ML-r²SCAN+U predicts that ordered Cs$_{0.5}$K$_{3.5}$CrSbO$_6$ (space group C2, monoclinic) has a conduction-band effective mass of 0.56 m_0. ML-r²SCAN+rVV10 predicts that HgSn$_7$Ca$_2$Cs$_2$Te$_{12}$ (space group P2$_1$2$_1$2$_1$, orthorhombic) has a conduction-band effective mass of 0.48 m_0. ML-r²SCAN gives La$_4$AsP$_2$N (space group Cmcm, orthorhombic) a conduction-band effective mass of 0.34 m_0. ML-r²SCAN+U gives Ba4Y2In2O11 (space group Pmc21) a conduction-band effective mass of 1.07 m_0. ML-r²SCAN predicts that Cu2InAlO4 (space group P-3m1) has a conduction-band effective mass of 0.57 m_0. ML-r²SCAN+U predicts that Cd$_3$Sr$_4$O$_9$ (space group P321, trigonal) has a conduction-band effective mass of 0.75 m_0. ML-HSE06 with spin-orbit coupling where it matters, over all directions gives MnLaN$_2$ (space group C2, monoclinic) a conduction-band effective mass of 1.18 m_0. ML-r²SCAN+U+rVV10 gives WTiO$_5$ (space group C2, monoclinic) a conduction-band effective mass of 1.24 m_0.